LiBa4Ta3O12 (Im-3m), (211) surface by ML-r²SCAN+rVV10 => surface energy 1.3 J/m²
InAs (indium arsenide) (P63mc), Ag interstitial (Ag_i) by an ML model of the study of a defect (r²SCAN+rVV10, against HSE06's band edges) (remark: further charges may be stable) => defect's formation energy in mid-gap, under the growth that favours it 0.8 eV
In4Sn3O12 (indium tin oxide) (P-1), S interstitial (S_i) by an ML model of the study of a defect (r²SCAN, against HSE06's band edges) (remark: further charges may be stable) => defect's formation energy in mid-gap, under the growth that favours it -0.3 eV
EuYAgSe3 (P21/m), (100) surface, from the bulk band edges by ML-hybrid DFT (HSE06) => ionization potential 4.5 eV
KRb7U2S10 (I4/m) by ML-r²SCAN+rVV10 => energy of formation -1.5 eV per atom
Ag3Au3Ge3Ra3S22Sn8 (P-1) by ML-r²SCAN+rVV10 => mean lattice thermal conductivity with one isotope of each element at 300 K by the Boltzmann equation in r2SCAN 0.4 W/(m K)
Ni2FeSi (nickel iron silicide) (Fm-3m), Ni and Fe on each other's sites, charge: 0 by ML-DFT (r2SCAN) => energy to exchange two nearby atoms 0.0 eV
Hf-Ta-Fe compound Hf3TaFe2 (P4/mmm) by ML-DFT (r2SCAN) => bulk modulus 144 GPa
KCsSe4 (potassium cesium selenide) (Cm) by ML-r²SCAN+rVV10 => energy of formation -0.8 eV per atom
Tl2InTaS5 (Cc) by ML-hybrid DFT (HSE06) => estimated band gap 1.7 eV
Au(111) deposited on anti-CdI2-type Nb2C(0001) by ML-r²SCAN+rVV10 (remark: this method failed a lab check) => work of separation 4.1 J/m²
F4NaO4PTi(0001) slab (R-3), from the bulk band edges by ML-hybrid DFT (HSE06) => ionization potential 9.2 eV